# Neural-network predictions for possibly hypothetical materials (not simulated directly)

ML-DFT-HSE06 predicts that LiNi2(PO4)2·2H2O in P1 has a predicted band gap of 2.2 eV.
ML-GW (G₀W₀@HSE06) predicts that AgCuMgAlS4 in I-4 has a predicted band gap of 0.8 eV.
ML-DFT-HSE06 gives B2 C3 Mg1 in P-1 a predicted band gap of 1.3 eV.
ML-DFT-HSE06 predicts that Cl4 N2 Sn1 in P-1 has a predicted band gap of 4.3 eV.
ML-DFT-HSE06 predicts that Cs1 Na1 O3 Si1 in P2_12_12_1 has a predicted band gap of 5.8 eV.
ML-DD-r²SCANH with spin-orbit coupling gives cadmium zinc aluminum selenide (Cd3Zn4Al4Se12) in P1 a predicted band gap of 2.8 eV.
ML-DFT-HSE06 predicts that K4 O1 Pb2 S1 Se2 in C2 has a predicted band gap of 2.2 eV.
ML-DFT-HSE06 predicts that Mn8CuSiF22 in Cmmm has a predicted band gap of 3.1 eV.
ML-DFT-HSE06 predicts that Ga8P15Se5 in Pm has a predicted band gap of 0.2 eV.
ML-DFT-HSE06 gives potassium copper scandium sulfide (KCu2Sc3S6) in C2/m a predicted band gap of 1.8 eV.
ML-DFT-HSE06 gives lithium titanium chloride (Li3TiCl6) in C2/c a predicted band gap of 2.8 eV.
ML-DFT-HSE06 predicts that yttrium titanium vanadium germanide (YTiV2Ge2) in P3m1 has a predicted band gap of 0.0 eV.